Calculated results with some random noise added

## monoclinic HfO2, W_Hf-H_i complex
approximate HSE06 results
stabilization energy of the pair in W_Hf(0) + H_i(+1) → W_Hf–H_i(+1): 0.07 eV

## α-quartz SiO2, C on the Si site next to an extra, interstitial K atom
approximate HSE06 results
remark: the host may rearrange around C_Si–K_i(-1); the host may rearrange around K_i(-1)
pair binding energy (C_Si(0) + K_i(-1) → C_Si–K_i(-1)): 1.93 eV

## SiC, -2 state of B on the Si site paired with a Si vacancy, 4H, unpaired electrons: 3
approximate HSE06 results
hopping barrier for long-range diffusion (within the (0 0 1) plane): 3.72 eV

## Al2O3 (R-3c), interstitially diffusing Au [-1], corundum
approximate HSE06 results
remark: In r2SCAN a form with the displaced host atom further from the guest, or the host further rearranged, lies up to 0.1 eV below the lowest compact form
migration enthalpy (in all three dimensions): 0.87 eV

## wurtzite GaN, Sc_Ga-H_i pair
approximate HSE06 results
association energy for Sc_Ga(0) + H_i(-1) → Sc_Ga–H_i(-1): 0.51 eV